Task: estimate the ML-DFT-r2SCAN result for Mn2NbB4 in No. 71.
Answer: enthalpy of formation -0.61 eV/atom

Q: What does ML-DD-RSH-CAM give for the Hf_{i} defect in WHfBaN4 in No. 11 (remark: further charges may be stable)?
A: The (0/+1) defect level above the top of the valence band is 3.25 eV.

Task: estimate the ML-DFT-r2SCAN result for digallium trisulfide in No. 169.
Answer: effective mass of holes 1.89 m0

Task: estimate the ML-DFT-r2SCAN result for amorphous Si74Ti15Ba11 oxide (remark: a learned potential made the glass).
Answer: static dielectric constant 6.37

Task: estimate the ML-DFT-HSE06 result for SnCdAg2Te4(010) in No. 7 (from the bulk band edges).
Answer: IP 5.45 eV

Task: estimate the ML-DFT-r2SCAN result for trirubidium arsenide in No. 223.
Answer: electronic contribution to the dielectric constant from r2SCAN 6.80

Q: What does ML-r2SCAN+rVV10 give for (Al2O3)0.515(HfO2)0.379(WO3)0.106 glass (remark: a learned potential made the glass)?
A: The formation energy is -3.25 eV/atom.

Q: What does ML-r2SCAN+rVV10 with HSE06 band edges give for silver(001)/zinc blende-type boron nitride (110)?
A: The Schottky barrier height for electrons is 1.97 eV.

Q: What does ML-DFT-r2SCAN give for Mg2Sr in No. 74 (remark: without LO-TO splitting)?
A: The highest phonon wavenumber at q = 0 (without LO–TO splitting) is 233 cm-1.

Q: What does ML-r2SCAN+rVV10 with HSE06 band edges give for ruthenium aluminide (110)/calcium stannate (001)?
A: The Schottky barrier height for electrons is 0.55 eV.

Q: What does ML-DFT-r2SCAN give for ScK3Si2O7 in No. 194?
A: The B0 is 98 GPa.

Task: estimate the ML-DFT-r2SCAN result for the V_{B}^0 defect in Zn2B2O5 in No. 2 (B-rich).
Answer: energy of formation 9.33 eV